ML-HSE06 + spin-orbit coupling predicts that the MgTe₀.₆₂₅S₀.₃₇₅/AlSb₀.₈₇₅As₀.₁₂₅ interface, coherently strained to (001)-oriented Al₀.₁₂₅Ga₀.₈₇₅Sb (remark: this method failed a lab check) has an Ev(MgS₀.₃₇₅Te₀.₆₂₅) - Ev(AlAs₀.₁₂₅Sb₀.₈₇₅) of -1.28 eV.
ML-HSE06 + spin-orbit coupling gives the MgSe₀.₁₈₇₅S₀.₈₁₂₅/InSb interface, coherently strained to (001)-oriented InAs (remark: this method failed a lab check) an Ev(MgS₀.₈₁₂₅Se₀.₁₈₇₅) - Ev(InSb) of -2.49 eV.
ML-HSE06 + spin-orbit coupling predicts that the In₀.₁₈₇₅Ga₀.₈₁₂₅As₀.₆₈₇₅Sb₀.₃₁₂₅/In₀.₅₆₂₅Ga₀.₄₃₇₅As₀.₇₅Sb₀.₂₅ interface, coherently strained to (001)-oriented GaSb (remark: this method failed a lab check) has an Ev(In₀.₁₈₇₅Ga₀.₈₁₂₅As₀.₆₈₇₅Sb₀.₃₁₂₅) - Ev(In₀.₅₆₂₅Ga₀.₄₃₇₅As₀.₇₅Sb₀.₂₅) of 0.14 eV.
ML-HSE06 + spin-orbit coupling gives the Ge₀.₉₀₆₂₅Si₀.₀₉₃₇₅/Ga₀.₇₅In₀.₂₅P interface, coherently strained to (001)-oriented InP (remark: this method failed a lab check) an Ev(Si₀.₀₉₃₇₅Ge₀.₉₀₆₂₅) - Ev(In₀.₂₅Ga₀.₇₅P) of 0.74 eV.
ML-HSE06 + spin-orbit coupling predicts that the GaSb₀.₀₆₂₅As₀.₉₃₇₅/Sn₀.₀₃₁₂₅Ge₀.₉₆₈₇₅ interface, coherently strained to (001)-oriented Si₀.₈₇₅Sn₀.₁₂₅ (remark: this method failed a lab check) has an Ev(GaAs₀.₉₃₇₅Sb₀.₀₆₂₅) - Ev(Ge₀.₉₆₈₇₅Sn₀.₀₃₁₂₅) of -0.52 eV.
ML-HSE06 + spin-orbit coupling predicts that the Al₀.₀₆₂₅Ga₀.₉₃₇₅As₀.₅Sb₀.₅/Mg₀.₈₇₅Zn₀.₁₂₅Se interface, coherently strained to (001)-oriented InP (remark: this method failed a lab check) has an Ev(Al₀.₀₆₂₅Ga₀.₉₃₇₅As₀.₅Sb₀.₅) - Ev(Zn₀.₁₂₅Mg₀.₈₇₅Se) of 2.12 eV.
ML-HSE06 + spin-orbit coupling predicts that the Ga₀.₅Al₀.₅As/InP₀.₆₈₇₅As₀.₃₁₂₅ interface, coherently strained to (001)-oriented InAs (remark: this method failed a lab check) has an Ev(Al₀.₅Ga₀.₅As) - Ev(InAs₀.₃₁₂₅P₀.₆₈₇₅) of 0.25 eV.
ML-HSE06 + spin-orbit coupling gives the Si₀.₀₃₁₂₅Ge₀.₈₇₅Sn₀.₀₉₃₇₅/Ge₀.₆₅₆₂₅Si₀.₃₄₃₇₅ interface, coherently strained to (001)-oriented Si (remark: this method failed a lab check) an Ev(Si₀.₀₃₁₂₅Ge₀.₈₇₅Sn₀.₀₉₃₇₅) - Ev(Si₀.₃₄₃₇₅Ge₀.₆₅₆₂₅) of 0.54 eV.